Within ML-r²SCAN+U, V2In3O8 [P-1, No. 2] is found to have an estimated band gap of 0.6 eV. Within ML-DFT (r2SCAN), a pair of P_Fe and Fe_P antisite defects in FeP [Pnma, No. 62] (charge: 0) is found to have an energy required to interchange two atoms on nearby lattice sites of 4.7 eV. Within ML-DFT (r2SCAN), AlNi8Si2 [R-3c, No. 167] is found to have an incompressibility of 210 GPa. The (130) surface of Y3CuO [Cmcm] was studied in ML-DFT (r2SCAN), where its work function Φ equals 3.1 eV. R-3m RbTmO2(10-14) on R-3m RbTbS2(0001), fit 2 was studied in ML-r²SCAN+rVV10 with HSE06 band edges (remark: 4f levels left out), where its valence band offset (film relative to the substrate) equals -1.7 eV. Within ML-RPBE, the (210) surface of LuBi [Fm-3m] is found to have an adsorption energy of OH calculated with the RPBE functional of -1.0 eV. ZrSbO3·6H2O [R3, No. 146] was studied in ML-r²SCAN+rVV10 (remark: without LO-TO splitting), where its highest optical phonon frequency at Γ equals 3644 1/cm. melt-quenched amorphous Sc–Zr–S (57 at.% Sc, 28 at.% Zr and 15 at.% S) was studied in ML-r²SCAN+rVV10 (remark: a learned potential made the glass), where its Young's modulus of elasticity equals 70 GPa. Within ML-DFT (r2SCAN), Ta2Ti2Sr3KO12 [R-3m, No. 166] is found to have an estimated band gap of 0.0 eV. Within ML-DFT (r2SCAN), melt-quenched amorphous In0.57Zn0.22Al0.21Ox (remark: a learned potential made the glass) is found to have an ε(0) of 14. NdRhS [R3, No. 146] was studied in ML-r²SCAN+rVV10, where its formation energy per atom equals -1.5 eV/atom. Within ML-BEEF-vdW, on RPBE's structures, the (0001) surface of LuBC [P63/mmc] is found to have a ΔE_ads of H* (DFT, BEEF-vdW) of -1.1 eV.